Formula, Functional, Remark, W_sep [J/m²]
perovskite Ti3AlC(110)/β-In2S3(001), ML-r²SCAN+rVV10, this method failed a lab check, 3.33
fcc Pt(100)/tetragonal NiF2(100), ML-r²SCAN+rVV10, this method failed a lab check, 0.81
"cubic Ar(110)/cubic CdS(100), lattice match 2", ML-r²SCAN+rVV10, this method failed a lab check, 0.16
"FeB-type ZrGe(001)/Ni3Ga4(001) [C2/m], lattice match 2", ML-r²SCAN+rVV10, this method failed a lab check, 2.49
"cubic MgPd(110)/fcc Cu(100), lattice match 3", ML-r²SCAN+rVV10, this method failed a lab check, 2.77
C15 LuIr2(110)/pyrochlore La2Zr2O7(110), ML-r²SCAN+rVV10, this method failed a lab check, 1.56
orthorhombic NdRhO3(001)/orthorhombic Ru4Si3(001), ML-r²SCAN+rVV10, this method failed a lab check, 3.05
monoclinic NbSb2(20-1)/zircon-type ZrSiO4(110), ML-r²SCAN+rVV10, this method failed a lab check, 0.47
Pm-3m NbIr3(110) on F-43m TaRuSb(110), ML-r²SCAN+rVV10, this method failed a lab check, 4.72
fcc Pt(110)/cubic LaRh2(111), ML-r²SCAN+rVV10, this method failed a lab check, 4.45
"cubic LaPt2(100)/trigonal BaMg2Sb2(10-11), lattice match 2", ML-r²SCAN+rVV10, this method failed a lab check, 1.46
hexagonal BN(0001)/rhombohedral ScBO3(10-14), ML-r²SCAN+rVV10, this method failed a lab check, 0.39
orthorhombic BaPdS2(110)/rhombohedral GeSb2Te4(0001), ML-r²SCAN+rVV10, this method failed a lab check, 0.35
SiC(111)B [F-43m]/TiAs(10-11) [P63/mmc], ML-r²SCAN+rVV10, this method failed a lab check, 3.80
"oP10-CrB4(100)/hexagonal BaAgSb(10-10), lattice match 2", ML-r²SCAN+rVV10, this method failed a lab check, 1.85
monoclinic In2Ge2O7(010)/L12 HfIr3(111), ML-r²SCAN+rVV10, this method failed a lab check, 2.68
P4/mmm MnPt(001) on I-42d CuInSe2(101), ML-r²SCAN+rVV10, this method failed a lab check, 1.88
Fm-3m K2S(111) on I4/mmm TiAl3(001), ML-r²SCAN+rVV10, this method failed a lab check, 0.57
P-31m Li2ZrF6(10-10) on P63/mmc Mg(10-10), ML-r²SCAN+rVV10, this method failed a lab check, 0.49
"R-3m PdCoO2(0001) on Im-3m K(100), fit 4", ML-r²SCAN+rVV10, this method failed a lab check, 2.32
cubic NbO(110)/α2-Ti3Al(10-10), ML-r²SCAN+rVV10, this method failed a lab check, 3.61
fcc Cu(111)/rhombohedral Bi2Te2S(0001), ML-r²SCAN+rVV10, this method failed a lab check, 0.91
cubic FeNi3(110)/cubic CdTe(110), ML-r²SCAN+rVV10, this method failed a lab check, 1.92
tetragonal NbP(001)/hexagonal BN(0001), ML-r²SCAN+rVV10, this method failed a lab check, 0.90
body-centered tetragonal In(101)/V3Se4(10-11) [R-3], ML-r²SCAN+rVV10, this method failed a lab check, 0.75
trigonal MgBr2(0001)/triclinic CaGe2O5(10-1), ML-r²SCAN+rVV10, this method failed a lab check, 0.24
orthorhombic YSi(010)/monoclinic LuTaO4(010), ML-r²SCAN+rVV10, this method failed a lab check, 1.09
zircon-type HfSiO4(110)/cubic SiC2N4(111), ML-r²SCAN+rVV10, this method failed a lab check, 1.02
tetragonal AlInP2(112) [zincblende (110)]/tetragonal CuGaS2(110), ML-r²SCAN+rVV10, this method failed a lab check, 1.54
rhombohedral NaNO3(11-20)/rhombohedral NaLuS2(10-14), ML-r²SCAN+rVV10, this method failed a lab check, 0.44
tetragonal SnO(001)/orthorhombic Rb2ZnCl4(001), ML-r²SCAN+rVV10, this method failed a lab check, 0.18
Fm-3m ZrN(100) on Cmc21 WP2(010), ML-r²SCAN+rVV10, this method failed a lab check, 1.83